Estimates, from a fitted model

# ML-estimated static permittivity; ML-estimated volume per atom [Å³ per atom]
Ba2Mg0.97Zn0.03WO6 | 18.4 13.30
MoNb2O7 | 27.2 12.53
PbTi2BaO6 | 327 12.72
TcF2 | 7.0 13.19
HgMgKAs2F15 | 5.2 14.29
Ta2ZrMgS8 | 36.0 20.9
Al0.8B0.2N | 9.7 9.71
LiBiW2O8 | 33.7 12.86
SrEuO3 | 19.7 15.22
Ta2Ba5P2O15 | 14.4 15.36
YZn3As3 | 20.7 21.1
K3ClO5 | 6.5 16.93
K4FeSbW2O12 | 18.0 13.79
melilite-type CuSr2Si2O7 | 8.0 13.81
Bi2Sr3TeO9 | 28.6 15.16
GaSbTeSe2 | 23.3 28.9